In place of calculations or measurements, all entries below give a machine-learned model's estimate of what the named method would yield. Some random noise has been added.

What does ML-r2SCAN give for the dopant segregation energy (positive if the dopant prefers the semiconductor interior to every interface site) of a single aluminum atom replacing Si at the buried interface of Ca (fcc)-covered Si(111) (remark: an idealized interface)? about -0.72 eV.
The ML-r2SCAN prediction for the work of separation (relaxed, with the impurity staying on whichever surface gives the lower energy) of the interface between Nb(110) and fluorite-structured BaF<sub>2</sub>(110) containing 7.5e14 atoms/cm² of boron (remark: not checked against measurements) is about 0.38 J m⁻².
The interstitial-to-cluster binding energy obtained with ML-HSE06 for a single CV defect in diamond cubic Si (Fd-3m) after capturing an interstitial molybdenum atom (remark: all defects neutral) is 4.27 eV.
With exchange and correlation described by ML-HSE06, the interstitial trapping energy (energy before capture minus energy after, neutral charge states throughout) for the complex formed when a single manganese interstitial joins a dopant-vacancy complex of composition Ga3V in diamond-cubic germanium is 2.6 eV.
At the ML-HSE06 level, the pairing energy (energy cost of separating the pair) for neutral pair from neutral constituents for Sb on O's site next to Ta on Zr's site in monoclinic ZrO2 (P21/c) is about 1.88 eV.
With the ML-r2SCAN functional, the interfacial dopant segregation energy for an extra gold atom between lattice sites at an interface site in the Zr<sub>2</sub>Rh/Ge(111) stack (remark: an idealized interface) works out to about -3.07 eV.
